## SrCu3Zr4O12 in Aea2
ML-r²SCAN+U results
shear modulus: 89 GPa

## Sr2Au4Zn3Th in P-4m2
ML-HSE results
estimated band gap: 0.00 eV

## Ca2AsN3 in Cmc2_1, (100) surface
ML-r²SCAN results
ionization potential: 3.04 eV

## TaTiNb2S4 in Cm
ML-r²SCAN+rVV10 results
plasma frequency: 2.57 eV

## Li2Mo3S6 in C2/c
ML-HSE results
estimated band gap: 1.56 eV

## Al6CrGa3Co5W6 in R-3m, (0001) surface
ML-r²SCAN results
work function: 4.52 eV

## Ir2Mo3O12 in R-3c
ML-r²SCAN+U results
hole mass: 3.4 m_e

## Ir (111)–monolayer HfSe2 interface
ML-r²SCAN+rVV10 results
unrelaxed work of separation: 1.15 J/m²

## Bi3ScSn2Se8 in C2/m, (100) surface, from the bulk band edges
ML-r²SCAN+rVV10 results
ionization potential: 4.70 eV

## CsHSeO3 in P-1
ML-r²SCAN results
formation energy: -1.29 eV/atom

## ZnV/a-ZrO2 interface
ML-r²SCAN results
remark: a learned potential made the glass
unrelaxed work of separation: 1.54 J/m²

## Na (110)/Li3PO4 (010) (lithiophosphate structure) stack
ML-r²SCAN+rVV10 with HSE06 band edges results
electron barrier: 2.73 eV

## In0.5Al0.5As/In0.125Al0.6875Ga0.1875As0.625Sb0.375 on Zn0.4375Cd0.5625Se(110)
ML-HSE06 + spin-orbit coupling results
remark: this method failed a lab check
electron barrier from the first layer into the second: 0.49 eV

## Al3Sc (111)/W2C (101) (ζ-Fe2N structure) stack
ML-r²SCAN+rVV10 results
remark: this method failed a lab check
work of separation: 3.47 J/m²

## In3AlP4 in P-43m, Zn on In's site
ML-HSE results
remark: further charges may be stable
transition level above valence band (+1/0): 0.01 eV

## monoclinic ZnWO4 (010)/cubic GaSb (110) heterostructure
ML-r²SCAN+rVV10 with HSE06 band edges results
valence offset (film less substrate): -3.47 eV